Machine-learning estimates, not calculations

Crystal  Functional  Remark  Separation work [J/m^2]
I4/mmm Ba4Sb2O (001) on F-43m BeTe (110)  ML-r2SCAN+rVV10  -  0.3
Pmmn CuTe (001) on I4/mmm Dy2O2Te (101)  ML-r2SCAN+rVV10  this method failed a lab check: work of separation  0.4
R-3m Ba3V2O8 (0001) on Pbcn CaNb2O6 (100)  ML-r2SCAN+rVV10  -  1.4
P6/mmm TaB2 (0001) on Pmc21 AlGaN2 (100) [wurtzite (11-20)]  ML-r2SCAN+rVV10  this method failed a lab check: work of separation  3.1
Fm-3m Cu (110) on Cmcm HfSi2 (021)  ML-r2SCAN+rVV10  -  3
I-42d CuGaS2 (101) on F-43m AlP (110)  ML-r2SCAN+rVV10  -  0.9
P21/m NbSe3 (001) on Pm-3m PdCu3 (100)  ML-r2SCAN+rVV10  -  1.7
Cmcm BaPd(010) on Fm-3m Pd(110)  ML-r2SCAN+rVV10  -  2.4